# Values estimated by a neural network (not calculations)

[ML-r²SCAN+rVV10] GaSe5Sr2Y in P-1: me* = 0.43 m₀
[ML-r²SCAN+U] Na2NiO2 in Cmc2_1: me* = 2.71 m₀
[ML-r²SCAN+rVV10] Bi2S8Sb4Se7Sn4 in Cc: me* = 0.42 m₀
[ML-r²SCAN] Zn2Ta2O7 in I41md: me* = 0.95 m₀
[ML-r²SCAN] BaIn2O4 in Cmc21: me* = 0.30 m₀
[ML-r²SCAN+rVV10] CsRbS2SiTe in C2/m: me* = 1.19 m₀
[ML-r²SCAN] AgS3ScZn in Cmcm: me* = 1.11 m₀
[ML-r²SCAN] Pb3As2S8 in R-3c: me* = 0.96 m₀
[ML-r²SCAN+U] At2B2CdMgO4 in C2/m: me* = 0.37 m₀
[ML-r²SCAN+rVV10] C10H16O4S3 in P3m1: me* = 5.4 m₀
[ML-r²SCAN+U] FHfO2 in C2/c: me* = 1.30 m₀
[ML-r²SCAN] Bi10Te3S2F20 in P-1: me* = 0.88 m₀
[ML-r²SCAN+U+rVV10] Cl5Rb2V in Fmm2: me* = 18.5 m₀
[ML-r²SCAN+rVV10] F8In2Mg3 in C2/m: me* = 0.99 m₀
[ML-r²SCAN+rVV10] RbCu2GdCl6 in R-3: me* = 15.3 m₀
[ML-r²SCAN] Ga2O2Se2Zn in P1: me* = 0.210 m₀
[ML-r²SCAN] AgF11S2 in Ima2: me* = 2.14 m₀
[ML-r²SCAN] Li4CaSiSn2O8 in Pmn21: me* = 0.89 m₀
[ML-r²SCAN+rVV10] Se2Sr3Te in P-3m1: me* = 0.38 m₀
[ML-r²SCAN] KGeOF3 in P21/c: me* = 0.62 m₀
[ML-r²SCAN+rVV10] Rb2SH in Pnma: me* = 0.56 m₀
[ML-r²SCAN] La2LiO6Ru in P2_1/c: me* = 3.4 m₀
[ML-r²SCAN+rVV10] Bi4O13SeTi4 in I-4: me* = 1.31 m₀
[ML-r²SCAN, without spin-orbit coupling, over all directions] O8SnZr3 in P-3c1: me* = 1.24 m₀